Surrogate-model predictions

A strontium substitutional on scandium paired with a sodium substitutional on scandium in cubic Sc2O3 was studied in ML-estimated hybrid DFT (HSE06), where its binding energy E<sub>b</sub> (Na<sub>Sc</sub><sup>×</sup> + Sr<sub>Sc</sub><sup>×</sup> ⇌ (Na<sub>Sc</sub>–Sr<sub>Sc</sub>)<sup>×</sup>, positive if bound) equals 0.96 eV.

A K<sub>Al</sub>-Fe<sub>Al</sub> pair in wurtzite AlN was studied in estimated hybrid DFT (HSE06), where its binding energy E<sub>b</sub> (Fe<sub>Al</sub><sup>×</sup> + K<sub>Al</sub>′ ⇌ (Fe<sub>Al</sub>–K<sub>Al</sub>)′, positive if bound) equals 0.59 eV.

In on Ga's site next to Zn on Ga's site in beta-Ga2O3 (C2/m) was studied in ML-hybrid DFT (HSE06), where its binding energy E<sub>b</sub> (Fermi level at the host's own trapped hole's level, positive if bound) equals 0.01 eV.

Within ML-estimated hybrid DFT (HSE06), Zn on Si's site next to interstitial Fe in diamond cubic Si (Fd-3m) (remark: shallow levels aren't counted) is found to have a (0/1−) level relative to the valence band maximum of 0.63 eV.

Within estimated hybrid DFT (HSE06), a V<sub>Hf</sub>-Be<sub>Hf</sub> pair in HfSiO<sub>4</sub> (I4<sub>1</sub>/amd) (remark: shallow levels aren't counted) is found to have a (4−/6−) level relative to the valence band maximum of 2.95 eV.

A Mo<sub>Zn</sub>-Cl<sub>S</sub> pair in zinc blende ZnS (F-43m) was studied in ML-estimated hybrid DFT (HSE06) (remark: shallow levels aren't counted), where its (2+/1+) level's depth below the conduction band minimum equals 2.16 eV.

A Mg<sub>Hf</sub>-B<sub>Hf</sub> pair in ordered Hf<sub>0.5</sub>Zr<sub>0.5</sub>O<sub>2</sub> (Pc) (ordered alloy phase) was studied in surrogate hybrid DFT (HSE06), where its binding energy E<sub>b</sub> (B<sub>Hf</sub><sup>×</sup> + Mg<sub>Hf</sub><sup>•</sup> ⇌ (B<sub>Hf</sub>–Mg<sub>Hf</sub>)<sup>•</sup>, positive if bound) equals 1.62 eV.

Within estimated hybrid DFT (HSE06), a N<sub>O</sub>-Li<sub>Zr</sub> pair in monoclinic ZrO<sub>2</sub> (remark: shallow levels aren't counted) is found to have a (1+/0) level relative to the valence band maximum of 2.23 eV.

Within estimated hybrid DFT (HSE06), a Ni<sub>i</sub>-Si<sub>Ce</sub> pair in ceria (CeO<sub>2</sub>) (remark: shallow levels aren't counted) is found to have a (3+/2+) level relative to the valence band maximum of 1.06 eV.

Within ML-hybrid DFT (HSE06), a V<sub>Se</sub>-Na<sub>W</sub> pair in 2H-WSe<sub>2</sub> (remark: shallow levels aren't counted) is found to have a (1−/2−) level relative to the valence band maximum of 1.01 eV.

Within ML-estimated DFT (r2SCAN), Pt<sub>i</sub> migration in zinc blende ZnTe (q = +2) is found to have a migration barrier of 0.64 eV.

Within surrogate DFT (r2SCAN), Nb migration by the interstitial mechanism in AlAs (F-43m) (zinc-blende, charge 0) is found to have a migration barrier of 1.81 eV.